These calculated values have been blurred a little, so none is exact.

System: a Σ11(113) grain boundary in Ir with Si for its tight atom; functional: approximate r2SCAN (Ansatz, on a learned potential's structure, mesh ang: 24); grain boundary segregation energy per defect: -0.6 eV.
Approximate PBE0 predicts the binding energy (positive means attraction) for (Ca(Hf)-Sn(Hf))′′′′ formed from Ca(Hf)′′ + Sn(Hf)′′ for a calcium–tin defect pair (Ca(Hf)–Sn(Hf)) in m-HfO2 (remark: some electrons of Ca_Hf–Sn_Hf(-4) may be the host's own) to be about -0.5 eV.
Using approximate hybrid DFT (HSE06), we find that the metastable (1+/2+) double donor level below the conduction band for N on O's site next to Si on Ge's site in rutile GeO2 (P42/mnm) is about 3.0 eV.
With the approximate r2SCAN (Ansatz, on a learned potential's structure, coarse mesh) functional, the grain boundary segregation energy per defect for a Σ3(111) grain boundary in Mo with O in hole 1 and S in hole 3 and its roomy atom taken out works out to -2.69 eV.
The approximate r2SCAN (Ansatz, on VASP's structure) prediction for the electron injection barrier shift of As for Si in plane 4 (site 1, with 4 Si as neighbours) at a contact of amorphous Ti0.50Si0.50 on Si, sample 3 is -0.39 eV.
For reference, the approximate DFT (r2SCAN) three-dimensional migration energy for the phosphorus–vacancy pair moving on the nitrogen sublattice in wurtzite GaN (singly positive) is 4.67 eV.
Note on a carbon–carbon defect pair (C(N)–C(N)) in β-Si3N4: metastable (2-/1-) double acceptor level below the conduction band with approximate hybrid DFT (HSE06) is about 2.35 eV.
If approximate hybrid DFT (HSE06) is used for a barium–barium defect pair (Ba(Hf)–Ba(Hf)) in monoclinic HfO2, the resulting binding energy (positive means attraction) for (Ba(Hf)-Ba(Hf))′′′′ formed from Ba(Hf)′′ + Ba(Hf)′′ is 0.73 eV.
In the case of β-Al1.25In0.25Ga0.5O3/β-Ga2O3 on β-Al1.25In0.25Ga0.5O3(010) (remark: this method failed a lab check: barrier for holes), the band offset VBM(β-Al1.25In0.25Ga0.5O3) − VBM(β-Ga2O3) from approximate dielectric-dependent hybrid+SOC is about -0.13 eV.
The approximate DFT (r2SCAN) (1-/0) acceptor level above the valence band for a chlorine–magnesium defect pair (Cl(O)–Mg(Cu)) in Cu2O (#224) (remark: Cl_O–Mg_Cu(0) can rearrange into a lower defect; Cl_O–Mg_Cu can rearrange into a lower defect) is about 1.08 eV.
The approximate DFT (r2SCAN) segregation energy from bulk Si for Br in an interfacial interstitial site of the Si0.5Ge0.5/Si(111) heterostructure (at a coverage of 0.65 × 10¹⁴ atoms cm⁻²) (remark: another sort of site lies lower; the alloy is an ordered stand-in) is -0.32 eV.
When B for Si in plane 1 (site 1, with 2 Ti and 3 Si as neighbours) at a contact of amorphous Ti0.50Si0.50 on Si, sample 13 is treated with approximate r2SCAN (Ansatz, unrelaxed), the E_seg relative to the bulk is -0.39 eV.
The approximate hybrid DFT (HSE06) number for the binding energy (positive means attraction) for (As(C)-P(C))′′ formed from As(C)^{×} + P(C)^{×} + 2 e⁻ of an arsenic–phosphorus defect pair (As(C)–P(C)) in diamond (C) (remark: As_C–P_C(-2) has rearranged away from the named sites; the host may rearrange around As_C–P_C(-2)) is 3.0 eV.
Evaluating the interfacial segregation energy relative to bulk Si0.5Ge0.5 for an interfacial Mg_Ge or Mg_Si defect in the Si0.5Ge0.5/Si(001) heterostructure (at a coverage of 0.84 × 10¹⁴ atoms cm⁻²) (remark: the alloy is an ordered stand-in) with approximate DFT (r2SCAN) gives about 0.1 eV.
Q: What is the approximate hybrid DFT (HSE06) interstitial energy in the In0.5Al0.5As interior with respect to the main interface site for the In0.5Al0.5As/InP(001) heterojunction with an interfacial Cl interstitial (at a coverage of 1.43 × 10¹⁴ atoms cm⁻²) (remark: a nearly equal site gives another shift)? A: about -0.1 eV.
The approximate HSE06+SOC data give the band offset VBM(Al0.75Ga0.25Sb) − VBM(InAs) for the AlxGa1−xSb (x = 0.75)–InAs heterointerface, coherently strained to (001)-oriented GaSb as 0.3 eV.
For an interfacial Te_Ge or Te_Si defect in the Si0.5Ge0.5/Si(110) heterostructure (at a coverage of 1.19 × 10¹⁴ atoms cm⁻²) (remark: the alloy is an ordered stand-in), the approximate DFT (r2SCAN) interfacial segregation energy relative to bulk Si0.5Ge0.5 is -0.08 eV.
Note that the approximate DFT (r2SCAN) highest transition state energy for dopant hopping for the indium–vacancy pair moving on the yttrium sublattice in bixbyite Y2O3 (triply negative) is about 2.2 eV.
